Surrogate-model predictions

* 2H-AlN, nearest-neighbor pair of a V_N vacancy and a Se_N substitution: ML-HSE06 (remark: shallow levels aren't counted) transition level above valence band (+3/+2) 0.44 eV